formula  method  interface energy [J/m²]
PdH/BAs(001) Schottky contact  ML-r2SCAN  0.11
PdBi2/Si(110) Schottky contact, with Hf segregation  ML-r2SCAN  0.45